a film of amorphous Al₀.₉Pr₀.₁O₁.₅ on GaN was studied in ML-r2SCAN with hybrid band edges (remark: a learned potential made the glass; this method failed a lab check; 4f levels left out), where its CBO (Al₀.₉Pr₀.₁O₁.₅ − GaN) equals 2.49 eV.
Within ML-r2SCAN with hybrid band edges, a film of amorphous Al₀.₅Ti₀.₅O₁.₅N₀.₁₇ on 4H-SiC (remark: a learned potential made the glass; this method failed a lab check) is found to have a CBO (Al₀.₅Ti₀.₅O₁.₅N₀.₁₇ − 4H-SiC) of -0.22 eV.
a film of amorphous Lu₀.₉Hf₀.₁O₁.₅₅ on single-layer WS₂ was studied in ML-r2SCAN with hybrid band edges (remark: a learned potential made the glass; this method failed a lab check), where its CBO (Lu₀.₉Hf₀.₁O₁.₅₅ − WS₂) equals 2.80 eV.
Within ML-r2SCAN with hybrid band edges, amorphous Be0.7Hf0.3O1.3 on GaN (remark: a learned potential made the glass; this method failed a lab check) is found to have a CBO (Be₀.₇Hf₀.₃O₁.₃ − GaN) of 2.47 eV.